| Formula | Symmetry | Method | Lead of parallel spins over the best other order [meV per magnetic atom] |
|---|---|---|---|
| PuReMn2 | Pnma, no. 62 | ML-r2SCAN | -113 |
| Np6U2PaFe3O18 | P4/mmm, no. 123 | ML-r2SCAN+U | -24 |
| TiMn7 | Fm-3m, no. 225 | ML-r2SCAN | -204 |
| LiHgCrF6 | P-31c, no. 163 | ML-HSE06 | 0 |
| NiIn2GeO6 | Pbcn, no. 60 | ML-r2SCAN+U+rVV10 | -4 |
| Bi10Fe8O27 | Cm, no. 8 | ML-r2SCAN+U+rVV10 | -206 |
| Sc5Ir | C2/m, no. 12 | ML-r2SCAN | -3 |
| MoNb9O7 | P4/mmm, no. 123 | ML-r2SCANh | -2 |
| VRuO4 | I41md, no. 109 | ML-r2SCAN+U | -17 |
| Cr3Fe2Ni3O10 | R-3, no. 148 | ML-r2SCAN | -170 |
| MnAu4 | I4/m, no. 87 | ML-r2SCAN | 17 |
| Ti7V9N18 | R-3m, no. 166 | ML-r2SCAN | -32 |